Estimates, from a fitted model

Columns: ML-estimated highest phonon frequency [THz]; ML-estimated bulk modulus [gigapascals]; ML-estimated volume per atom [Å³/atom]
Re2Te0.07O6.93 is 32.8 35.0 14.5
Ca$_{2}$ZnWO$_{6}$ is 25.0 146 11.7
CsKPdC2 is 54.7 30.4 27
FeSb0.3Ta0.7O4 is 25.3 213 11.0
C$_{2}$PRb [P4/mmm] is 57.8 14.2 27
RbCeF$_{5}$ is 15.8 25.3 17.4
Hg0.4Zn0.6Cr2Se4 is 9.04 77 21
Nd$_{0.4}$Tm$_{0.6}$O$_{0.96}$ is 13.9 127 15.8
Fe$_{1.39}$Cr$_{0.61}$O$_{3}$ [R$\bar{3}$c] is 20.4 196 10.1
Na$_{3}$YO$_{3}$ is 15.5 73 14.4
cesium tantalate is 19.2 65 17.4
BBrGe is 28.9 26.4 21
PdIn$_{2}$S$_{4}$ is 11.2 45.0 22
Cu$_{0.69}$Mn$_{0.31}$SeO$_{3}$ is 24.7 47.8 13.2
Ca$_{5}$As$_{3}$H is 18.3 50 23
GdFe$_{3}$(AlO$_{3}$)$_{4}$ is 23.6 219 9.7
Ga$_{4.7}$Ni$_{0.3}$Pd is 7.76 95 16.7
Ge$_{0.97}$Sn$_{0.03}$Te [R3m] is 4.37 35.9 27
HgAs$_{6}$S$_{10}$ is 12.3 18.0 23
In$_{0.9}$Ga$_{0.1}$As is 7.11 60 27
La$_{2}$NaRb$_{2}$AlF$_{12}$ is 16.1 52 15.0
Pb$_{0.91}$Ag$_{0.09}$Se [Fm$\bar{3}$m] is 2.86 50 28
Ge$_{16}$Se$_{3}$Ta$_{4}$ is 7.71 107 18.1
RbCr$_{2}$InO$_{8}$ is 28.9 26.2 16.8
CeMnS$_{3}$ is 10.5 74 21
NdAl3Hg3B4Se15 is 20.6 41.8 23
Ti$_{0.92}$Zr$_{0.08}$C is 19.7 239 10.8
LuSBr$_{0.94}$Cl$_{0.06}$ is 9.52 27.3 28
Ba$_{6}$Mg$_{7}$H$_{26}$ is 40.2 38.0 13.4
CoO$_{4}$P$_{2}$ is 33.5 56 12.8
BaAlSnH is 34.5 39.7 24
Li$_{4}$B$_{24}$ is 34.5 155 8.0